Machine-learning estimates, not calculations

- monoclinic ZrO2 (P21/c, #14), migration of the nitrogen interstitial, 5+ charge state: estimated r²SCAN migration barrier 1.51 eV
- α-quartz GeO2 (P3121, #152), migration of the chromium interstitial, 1+ charge state: ML-r²SCAN migration barrier 0.35 eV
- bixbyite Y2O3 (Ia-3, #206), oxygen-vacancy-assisted migration of oxygen-site chlorine, 1+ charge state: ML-HSE migration barrier 2.62 eV
- zinc-blende GaP (F-43m, #216), phosphorus-vacancy-assisted migration of phosphorus-site oxygen, 2+ charge state: ML-estimated r²SCAN migration barrier 2.59 eV
- rock-salt MgO (Fm-3m, #225), migration of the copper interstitial, 2+ charge state: estimated r²SCAN migration barrier 0.63 eV
- ZnSe (F-43m), Cr migration by the interstitial mechanism, zinc-blende, charge 0: ML-predicted r²SCAN migration barrier 0.74 eV
- Sc2O3 (Ia-3), S migration by the interstitial mechanism, bixbyite, charge -2: ML-predicted r²SCAN migration barrier 1.88 eV
- zinc-blende GaAs (F-43m, #216), gallium-vacancy-assisted migration of gallium-site tungsten, neutral charge state: ML-HSE migration barrier 2.27 eV
- corundum Al2O3 (R-3c, #167), migration of the selenium interstitial, 2+ charge state: ML-predicted HSE migration barrier 2.37 eV
- 4H-SiC (P63mc, #186), migration of the molybdenum interstitial, 4+ charge state: ML-predicted r²SCAN migration barrier 2.63 eV
- zinc-blende InP (F-43m, #216), migration of the iodine interstitial, 1+ charge state: estimated HSE migration barrier 1.17 eV
- ordered zinc-blende Si0.5Ge0.5 (F-43m, #216), migration of the chromium interstitial, 2+ charge state: ML-HSE migration barrier 0.83 eV
- zircon-type HfSiO4 (I41/amd, #141), migration of the manganese interstitial, 1+ charge state: ML-predicted r²SCAN migration barrier 0.56 eV
- tetragonal SnO (P4/nmm, #129), migration of the antimony interstitial, 1- charge state: ML-r²SCAN migration barrier 0.81 eV
- GaSb (F-43m), Si migration by the interstitial mechanism, zinc-blende, charge -2: surrogate r²SCAN migration barrier 0.85 eV
- zinc-blende ZnTe (F-43m, #216), migration of the carbon interstitial, 1- charge state: ML-HSE migration barrier 0.77 eV